| Formula | Functional | ΔG_seg (bulk → GB) [eV] |
|---|---|---|
| Ni host with Bi solute at T = 500 K | ML-r²SCAN | -1.16 |
| Ru host with Pd solute at T = 850 K | ML-r²SCAN | -0.38 |
| Al host with Be solute at T = 450 K | ML-r²SCAN | -0.38 |
| Rh host with La solute at T = 600 K | ML-r²SCAN | -1.81 |
| Ti host with Pb solute at T = 900 K | ML-r²SCAN | -0.34 |
| Be in Pd at 450 K | ML-r²SCAN | -0.54 |
| titanium in hexagonal close-packed cobalt at 500 K | ML-r²SCAN | -0.32 |
| Ni host with C solute at T = 600 K | ML-r²SCAN | -0.81 |
| Sr in hcp Co at 500 K | ML-r²SCAN | -1.88 |
| Te in Pd at 500 K | ML-r²SCAN | -0.55 |
| Ru host with Tl solute at T = 600 K | ML-r²SCAN | -0.96 |
| Ru host with Ni solute at T = 400 K | ML-r²SCAN | -0.37 |
| Sn in Mo at 550 K | ML-r²SCAN | -0.93 |
| Ti host with Re solute at T = 800 K | ML-r²SCAN | -0.44 |
| Ni host with H solute at T = 900 K | ML-r²SCAN | -0.26 |
| Pb in Ag at 500 K | ML-r²SCAN | -0.32 |
| Pt host with As solute at T = 850 K | ML-r²SCAN | -0.66 |
| Ti host with Fe solute at T = 850 K | ML-r²SCAN | -0.38 |
| Au host with In solute at T = 900 K | ML-r²SCAN | -0.24 |
| Ag host with Ba solute at T = 800 K | ML-r²SCAN | -1.30 |
| Bi in Ni at 450 K | ML-r²SCAN | -1.16 |
| Rh host with B solute at T = 550 K | ML-r²SCAN | -1.20 |
| Ag host with Se solute at T = 600 K | ML-r²SCAN | -0.32 |
| Pd in Al at 500 K | ML-r²SCAN | -0.38 |